Surrogate-model predictions for materials that may not exist

interface of InAlP (In fraction 0.6875) with InAsP (P fraction 0.8125), (001) orientation, at the in-plane lattice constant of In$_{0.25}$Al$_{0.75}$P
functional: ML-HSE06 + spin-orbit coupling
remark: this method failed a lab check
barrier height for electrons going from the first layer to the second layer: -0.45 eV

interface of In$_{0.375}$Al$_{0.625}$As$_{0.625}$P$_{0.375}$ with Al$_{0.8125}$Ga$_{0.1875}$As$_{0.375}$Sb$_{0.625}$, (110) orientation, at the in-plane lattice constant of MgS$_{0.875}$Se$_{0.125}$
functional: ML-HSE06 + spin-orbit coupling
remark: this method failed a lab check
barrier height for holes going from the first layer to the second layer: -0.87 eV

cubic C(100) with a body-centered cubic Nb(110) overlayer
functional: ML-r²SCAN+rVV10
remark: this method failed a lab check
W$_{sep}$: 5.45 J/m²

yttrium aluminum carbide (Y$_{2}$AlC) (P6$_{3}$/mmc, No. 194), (11$\bar{2}$0) face
functional: ML-DFT (r2SCAN)
surface energy: 0.96 J/m²

TiSnTe3O13 (C2/c)
functional: ML-r²SCAN+U
formation energy per atom: -1.57 eV per atom

ordered Mg$_{0.5}$Zn$_{0.5}$Ir$_{2}$Pd (P4/mmm, No. 123)
functional: ML-DFT (r2SCAN)
shear modulus: 95 GPa

titanium mercury carbide (Ti$_{2}$HgC) (P$\bar{3}$m1, No. 164)
functional: ML-DFT (r2SCAN)
resistivity ρ at 300 K: 17.1 μΩ·cm

C$_{23}$H$_{19}$N$_{3}$S$_{2}$ (C2, No. 5), neutral N vacancy, N-rich growth conditions
functional: ML-r²SCAN+rVV10
defect formation energy: 1.50 eV

Sr3AlP3 (Pnma), P on Al's site
functional: ML-r²SCAN with HSE06 band edges
remark: further charges may be stable
acceptor ionization energy (1−/0): 1.35 eV

Be$_{2}$GeS$_{4}$ (P$\bar{4}$2m, No. 111), substitutional N impurity at the Be site
functional: ML-r²SCAN+rVV10 with HSE06 band edges
remark: further charges may be stable
trap level E$_{t}$ − E$_{v}$ (0/1+): 1.10 eV

EuBi$_{2}$O$_{4}$Cl (101) (P2$_{1}$, No. 4)
functional: ML-r²SCAN+U
ionization potential (IP): 5.98 eV

cubic CoAl(110) with a body-centered cubic Ta(110) overlayer
functional: ML-r²SCAN+rVV10
remark: this method failed a lab check
W$_{sep}$: 4.97 J/m²